rhombohedral Cu₃TaSe₃S (space group R3m) / ML-HSEsol (remark: without LO-TO splitting) / top zone-centre optical mode: 410 1/cm
C3H6AuIN2S (space group P21/c) / ML-r2SCAN+rVV10 / hole effective mass: 1.83 m0
tetragonal intermetallic Sc₁₀Cd₂IrRh₇ (space group P4/mmm), cadmium–rhodium anti-site defect pair, charge: 0 / ML-r2SCAN / energy cost of swapping two nearby atoms: 0.47 eV
BaMgO2 (space group Cmcm) / ML-r2SCAN / hole effective mass: 2.08 m0
Ta2TeS2 (space group P21/m), (100) surface / ML-r2SCAN / WF: 4.65 eV
β-Ga₂O₃(001) covered by ErBi / ML-r2SCAN with HSE06 band edges (remark: this method failed a lab check; 4f levels left out) / Φ_Bn: -0.09 eV
In0.3125Ga0.6875As0.3125Sb0.6875/InAs on GaAs(110) / ML-HSE06+SOC (remark: this method failed a lab check) / conduction band step from In₀.₃₁₂₅Ga₀.₆₈₇₅As₀.₃₁₂₅Sb₀.₆₈₇₅ to InAs: -0.35 eV
monoclinic neodymium copper telluride NdCuTe₂ (011) (space group P2₁/c) / ML-r2SCAN (remark: 4f levels left out) / E_vac − E_VBM: 4.90 eV